compound & symmetry & method & remark & highest optical phonon frequency at Γ [cm-1] \\
\hline
FrK7Bi16O32 & P21 & ML-r²SCAN & without LO-TO splitting & 666 \\
Bi4CaO9 & P2/c, monoclinic & ML-r²SCAN & without LO-TO splitting & 637 \\
SrSiOsO6 & P-31c, trigonal & ML-r²SCAN & without LO-TO splitting & 827 \\
SrCaMgAlO5 & Pm & ML-r2SCAN+U & without LO-TO splitting & 789 \\
TlY2Cu3O6 & C2/m & ML-r2SCAN+U & without LO-TO splitting & 688 \\
Cu3Ag & P4/mmm, tetragonal & ML-r²SCAN & without LO-TO splitting & 233 \\
KLiPuO3 & P21/m & ML-r2SCANh & without LO-TO splitting & 634 \\
ZrSn3O8 & P42/mnm & ML-r2SCAN+U & without LO-TO splitting & 778 \\
CuGe3As4 & Pmn21 & ML-r²SCAN & without LO-TO splitting & 271 \\
RbMgSb & P4/nmm, tetragonal & ML-r2SCAN+rVV10 & without LO-TO splitting & 262 \\
BaZn3Cd4S8 & P3m1, trigonal & ML-r²SCAN & without LO-TO splitting & 336 \\
CdC2H3PO3·H2O & Pmn21, orthorhombic & ML-r2SCAN+rVV10 & without LO-TO splitting & 3442 \\